Machine-learning estimates, not calculations

monoclinic ZrO2 (P21/c), Sc at a site normally held by Zr and the Be_i defect on neighbouring sites | ML-estimated HSE06 | neutral binding energy 3.84 eV
o-HfO2 (Pca21), Cr_i-H_i complex | ML-estimated HSE06 | binding energy of the +2 complex -0.08 eV